Rough figures, taken from calculations and perturbed at random

1. rock salt magnesium oxide, Inᵢ diffusion, q=+3: approximate r²SCAN (remark: In r2SCAN a form with the displaced host atom further from the guest, or the host further rearranged, lies up to 0.9 eV below the lowest compact form) energy barrier for three-dimensional migration 1.5 eV
2. polar orthorhombic hafnium oxide (Pca2₁, No. 29), substitutional Sr on the Hf site next to substitutional Zr on the Hf site (Sr_Hf–Zr_Hf): approximate HSE06 binding energy of the complex (neutral defects, positive = bound) 0.4 eV
3. ZnTe (F-43m), vacancy of Zn next to a vacancy of Zn: approximate HSE06 (remark: v_Zn–v_Zn can rearrange into a lower defect) binding energy of the complex (Vac_Zn[1-] + Vac_Zn[1-] -> (Vac_Zn-Vac_Zn)[2-], positive = bound) 0.7 eV
4. LiTaO3 (R3c), S migration by the vacancy mechanism, rhombohedral, on O's site, paired with a vacancy of O, charge +2: approximate HSE06 (remark: The lowest form's or the saddle's largest moves, in the smaller cell and then in HSE06, add up to over 0.8 Å, so HSE06's value is less sure) migration barrier in the (0 0 1) plane 2.07 eV
5. alpha-alumina, substitutional N on the O site next to substitutional Si on the Al site (N_O–Si_Al): approximate HSE06 binding energy of the complex (N_O[2+] + Si_Al[1+] -> (N_O-Si_Al)[3+], positive = bound) -0.61 eV
6. zinc blende gallium arsenide, Ga vacancy defect next to a H interstitial (Vac_Ga–Hᵢ): approximate HSE06 (remark: v_Ga–H_i can rearrange into a lower defect) double acceptor level (1-/2-) above Ev 0.71 eV
7. alpha-quartz silica, substitutional Ge on the Si site next to a Si vacancy defect (Ge_Si–Vac_Si): approximate HSE06 (remark: Ge_Si–v_Si(-2) can rearrange into a lower defect; Ge_Si–v_Si(-2) may not be converged; Ge_Si–v_Si(-4) has rearranged away from the named sites; Ge_Si–v_Si(-4) may not be converged; Ge_Si–v_Si can rearrange into a lower defect) transition level (2-/4-) below Ec 2.3 eV
8. monoclinic zirconia, substitutional Nb on the Zr site next to an O vacancy defect (Nb_Zr–Vac_O): approximate HSE06 double acceptor level (1-/2-) above Ev 5.09 eV
9. zinc blende silicon carbide, substitutional N on the C site next to substitutional P on the Si site (N_C–P_Si): approximate HSE06 binding energy of the complex (N_C[1+] + P_Si[1+] -> (N_C-P_Si)[2+], positive = bound) -0.98 eV
10. beta-gallium oxide, substitutional Be on the Ga site next to substitutional Zn on the Ga site (Be_Ga–Zn_Ga): approximate HSE06 (remark: the host may rearrange around Be_Ga–Zn_Ga(+1)) donor level (1+/0) above Ev 0.49 eV
11. orthorhombic yttrium fluoride, Ptᵢ diffusion, q=0: approximate r²SCAN migration barrier height along [0 1 0] 1.09 eV
12. β-silicon nitride (P6₃/m, No. 176), nitrogen–silicon divacancy (Vac_N–Vac_Si): approximate HSE06 double donor level (2+/1+) above Ev 0.84 eV
13. diamond cubic silicon, substitutional Zn impurity next to a Cr interstitial (Zn_Si–Crᵢ): approximate HSE06 binding energy of the complex (Zn_Si[2-] + Crᵢ[1+] -> (Zn_Si-Crᵢ)[1-], positive = bound) 1.55 eV
14. cubic yttrium oxide, substitutional N on the O site next to substitutional Si on the Y site (N_O–Si_Y): approximate HSE06 double donor level (2+/1+) above Ev 2.19 eV
15. HfSiO4 (I41/amd), Al on Si's site next to N on O's site: approximate HSE06 (remark: the host may rearrange around Al_Si–N_O(+2)) binding energy of the complex (Al_Si[0] + N_O[2+] -> (Al_Si-N_O)[2+], positive = bound) 3.52 eV
16. GaN (P63mc), Ca migration by the interstitial mechanism, wurtzite, charge +2: approximate r²SCAN migration barrier in the (0 0 1) plane 0.67 eV
17. ordered Hf₀.₅Zr₀.₅O₂ (Pc, No. 7), substitutional Ga on the Hf site next to substitutional Ta on the Hf site (Ga_Hf–Ta_Hf), alloy with ordered site occupancy: approximate HSE06 binding energy of the complex (neutral defects, positive = bound) 4.16 eV
18. h-BN (P63/mmc), B vacancy: approximate HSE06 (remark: v_B can rearrange into a lower defect) double acceptor level (1-/2-) above Ev 4.23 eV
19. diamond-cubic Ge (Fd-3m), S on Ge's site next to Si on Ge's site: approximate HSE06 binding energy of the complex (S_Ge[0] + Si_Ge[0] -> (S_Ge-Si_Ge)[0], positive = bound) -0.27 eV
20. Si2N2O (Cmc21), F on O's site next to interstitial H: approximate HSE06 binding energy of the complex (F_O[1-] + Hᵢ[1-] -> (F_O-Hᵢ)[2-], positive = bound) 0.82 eV
21. wurtzite aluminum nitride (P6₃mc, No. 186), substitutional S on the N site next to interstitial N (S_N–Nᵢ): approximate HSE06 (remark: the host may rearrange around S_N–N_i(+2)) binding energy of the complex (S_N[1+] + Nᵢ[1+] -> (S_N-Nᵢ)[2+], positive = bound) -1.35 eV
22. CuAu-I ordered In₀.₅Ga₀.₅As, substitutional Te on the As site next to a Ga vacancy defect (Te_As–Vac_Ga), alloy with ordered site occupancy: approximate HSE06 (remark: v_Ga can rearrange into a lower defect) binding energy of the complex (Fermi level at the conduction band minimum, positive = bound) 0.98 eV
23. calcium fluoride (Fm3̄m, No. 225), Ca vacancy defect next to a H interstitial (Vac_Ca–Hᵢ): approximate HSE06 (remark: the host may rearrange around v_Ca–H_i(+1); the host may rearrange around v_Ca(0)) binding energy of the complex (Vac_Ca[0] + Hᵢ[1+] -> (Vac_Ca-Hᵢ)[1+], positive = bound) 1.32 eV
24. bixbyite scandium oxide, Niᵢ diffusion, q=+2, unpaired electrons: 2: approximate r²SCAN energy barrier for three-dimensional migration 2.42 eV
25. IGZO (P2/m, No. 10), substitutional Li on the Zn site next to an In vacancy defect (Li_Zn–Vac_In), alloy with ordered site occupancy: approximate HSE06 (remark: Li_Zn–v_In(0) can rearrange into a lower defect; the host may rearrange around Li_Zn–v_In(0); the host may rearrange around Li_Zn–v_In(-1); Li_Zn–v_In can rearrange into a lower defect) acceptor level (0/1-) below Ec 1.79 eV
26. WS2 (P63/mmc), N migration by the vacancy mechanism, bulk 2H, on S's site, paired with a vacancy of S, charge -1: approximate r²SCAN migration barrier in the (0 0 1) plane 3.27 eV
27. anatase titanium dioxide, substitutional F on the O site next to substitutional N on the O site (F_O–N_O): approximate HSE06 binding energy of the complex (neutral defects, positive = bound) 2.26 eV
28. B3 aluminum arsenide, substitutional Si on the Al site next to an As vacancy defect (Si_Al–Vac_As): approximate HSE06 (remark: Si_Al–v_As can rearrange into a lower defect) binding energy of the complex (Fermi level at the valence band maximum, positive = bound) -1.2 eV
29. In2O3 (Ia-3), Mn migration by the interstitial mechanism, bixbyite, charge +3, unpaired electrons: 4: approximate r²SCAN (remark: r2SCAN's barrier changed by +0.40 eV from the smaller supercell to the larger, so it may not be converged in the cell's size) energy barrier for three-dimensional migration 0.9 eV
30. zinc blende ZnSe, Niᵢ diffusion, q=0: approximate r²SCAN energy barrier for three-dimensional migration 0.32 eV
31. cubic cadmium telluride, substitutional Ag on the Cd site next to substitutional P on the Te site (Ag_Cd–P_Te): approximate HSE06 (remark: the host may rearrange around Ag_Cd–P_Te(0)) binding energy of the complex (neutral defects, positive = bound) 0.29 eV
32. zinc blende gallium phosphide, Vac_Ga-mediated B_Ga diffusion, q=-3: approximate HSE06 (remark: The lowest form's or the saddle's largest moves, in the smaller cell and then in HSE06, add up to over 0.8 Å, so HSE06's value is less sure) energy barrier for three-dimensional migration 3.01 eV